Learned estimates of DFT results for possibly hypothetical materials (not calculations)

When triclinic MnSbF6 in P-1, triclinic is calculated with ML-r2SCAN+U, the F_vib including zero-point energy at 50 K is 44.0 meV/atom.
We ran ML-r2SCAN+rVV10 on CsCaBr3 in P63/mmc and found that its F_vib including zero-point energy at 50 K is 15.6 meV/atom.